ML estimates

[ML-hybrid DFT (HSE06)] monoclinic Ba6Sb2AsN (space group No. 14): high-frequency dielectric constant ε∞ = 7.9
[ML-r2SCAN+U+rVV10] (001) monoclinic Y4IrO8 surface (space group No. 12): γ_surf = 1.3 J/m2